Estimates, from a fitted model

Columns: ML-estimated dielectric constant; ML-estimated enthalpy of formation [eV/atom]
Ag₅(VO₄)Te 14.0, -0.89
GdTiAs₀.₄Ta₀.₆O₆ 24.3, -3.18
KLi₂FeO₃ 11.3, -1.94
YbZrPO₆ (space group Pbcn) 13.7, -3.42
PbTi₀.₉Hf₀.₁O₃ 118, -2.54
CaGd₂O₄ 22.2, -3.62
EuTaCo₂O₆ 23.2, -2.53
GdTaCO₆ 18.6, -2.83
MgTiF₆ 5.8, -3.71
NaNiO4V 8.1, -2.08
SrSO₃ 9.3, -2.45
Cs2GeWO6 10.7, -2.20
NaErSe2O8 9.4, -1.76
Sr4BaNb4O15 53, -3.21
DyO₃Yb 20.0, -3.84
Be₀.₄Mg₀.₆O 9.2, -3.11
MnHfCr₂O₈ 12.5, -2.37
Rb₆W₆Se₂O₂₅ 13.5, -2.09
BaZnGe₃O₈ 9.1, -2.22
YFeBr3Cl3 6.6, -1.59
Sr2ZnSeO6 15.0, -2.20
Hf₀.₂Zr₀.₂₅Pt₀.₀₅Sn₀.₂₅Ti₀.₂₅O₂ 31.4, -3.00
Ba₃NdTa₃O₁₂ 32.0, -3.37
Co₄SnO₈ (space group C2/m) 11.6, -1.36
Zn₂Ti(SiO₄)₂ 12.2, -2.76
Al₀.₉₁In₀.₀₉N 9.7, -1.48
K₂CI₆ 7.7, -0.56
SbTiYO₆ 17.9, -2.89
Ba₃P₂S₈ 11.0, -1.53
Al₁.₉₆Ga₀.₀₄Se₃ 8.7, -1.16
La₃Fe₃As₂O₁₄ 16.2, -2.47
Sr2GdNbO6 31.6, -3.37